Values estimated by a neural network for known or invented materials (not first-principles results)

| formula | theory | remark | energy of formation ΔEf [eV atom⁻¹] |
|---|---|---|---|
| amorphous Zn46In39Sn15 oxide | ML-r2SCAN+rVV10 | a learned potential made the glass | -1.68 |
| amorphous Te-Ge-Sb (28 at.% Ge and 17 at.% Sb, balance Te) | ML-r2SCAN+rVV10 | a learned potential made the glass | 0.05 |
| amorphous Si-Al-O (cation ratio Si:Al = 97:3) | ML-r2SCAN+rVV10 | a learned potential made the glass | -2.97 |
| amorphous Zr77Mo23 oxynitride with 24% N | ML-r2SCAN+rVV10 | a learned potential made the glass | -2.89 |